Properties predicted by machine learning for real and hypothetical materials (not simulated directly):

| crystal | space group | system | functional | result |
|---|---|---|---|---|
| tetragonal Y$_3$Ti$_3$VN$_8$ | I$\bar{4}$m2 | - | ML-r²SCAN | lowest plasmon 10 eV |
| tetragonal NaCa$_4$Sb$_3$ | P4/mmm | at 300 K | ML-r2SCAN+rVV10 | four phonon percent of heat carrying phonons scattering 12 |